zinc antimonite in P2_1/c, #14 was studied in ML-r²SCAN+rVV10, where its high-frequency edge of the phonon DOS equals 747 cm-1.